Task: estimate the ML-DD-RSH-CAM result for N on Li's site in Li2ZrWN4 in Pmn21 (remark: further charges may be stable).
Answer: transition level above valence band (0/-1) 2.8 eV

Q: What does ML-HSE give for S on N's site in Ga2AlN3 in Imm2 (remark: further charges may be stable)?
A: The transition level above valence band (0/-1) is 3.9 eV.

Task: estimate the ML-HSE result for C on As's site in Mg2GeSnAs4 in I-4 (remark: further charges may be stable).
Answer: transition level above valence band (0/-1) 0.1 eV

Q: What does ML-HSE give for Sb vacancy in Sr2BeSb2 in P42/mcm (remark: further charges may be stable)?
A: The transition level above valence band (0/-1) is 0.9 eV.

Q: What does ML-HSE give for Sn on the Hf site in Sn3Zr2HfO12 in R3, No. 146 (remark: further charges may be stable)?
A: The transition level above valence band (0/-1) is 4.5 eV.

Q: What does ML-HSE give for N incorporated on the O sublattice in magnesium orthovanadate in R-3m, No. 166 (remark: further charges may be stable)?
A: The transition level above valence band (0/-1) is 2.6 eV.

Task: estimate the ML-r²SCAN with HSE06 band edges result for Pt on O's site in BaGa2O4 in P21/c (remark: further charges may be stable).
Answer: transition level above valence band (0/-1) 3.7 eV

Task: estimate the ML-DD-RSH-CAM result for Al on Zr's site in ZrTi6Tl6Sn7O37 in P1 (remark: further charges may be stable).
Answer: transition level above valence band (0/-1) 1.6 eV

Task: estimate the ML-HSE result for Al incorporated on the Ge sublattice in BaGeP2O8 in C2/m, No. 12 (remark: further charges may be stable).
Answer: transition level above valence band (0/-1) 0.7 eV

Task: estimate the ML-r²SCAN with HSE06 band edges result for Fe on Ga's site in In3GaP4 in P-43m (remark: further charges may be stable).
Answer: transition level above valence band (0/-1) 0.9 eV

Task: estimate the ML-DD-RSH-CAM result for an O vacancy in X1-erbium monosilicate (remark: further charges may be stable; 4f levels left out).
Answer: transition level above valence band (0/-1) 7.3 eV

Q: What does ML-r²SCAN with HSE06 band edges give for Si incorporated on the Al sublattice in BAl3As4 in P-43m, No. 215 (remark: further charges may be stable)?
A: The transition level above valence band (0/-1) is 1.8 eV.

Q: What does ML-HSE give for C incorporated on the As sublattice in Al2InAs3 in Cc, No. 9 (remark: further charges may be stable)?
A: The transition level above valence band (0/-1) is 0.0 eV.

Q: What does ML-r²SCAN with HSE06 band edges give for Na incorporated on the Ca sublattice in calcium acid pyrophosphate in C2/c, No. 15 (remark: further charges may be stable)?
A: The transition level above valence band (0/-1) is 2.4 eV.

Task: estimate the ML-r²SCAN+rVV10 with HSE06 band edges result for Li on Zn's site in CsTbZnSe3 in Cmcm (remark: further charges may be stable; 4f levels left out).
Answer: transition level above valence band (0/-1) 0.3 eV

Q: What does ML-r²SCAN+rVV10 with HSE06 band edges give for a Sc vacancy in AlScZn2S5 in R3m, No. 160 (remark: further charges may be stable)?
A: The transition level above valence band (0/-1) is 0.7 eV.